Q: What does ML-PBEsol + SOC give for ReCl6 (R-3)?
A: The electron-phonon resistivity at 300 K is 135 μΩ·cm.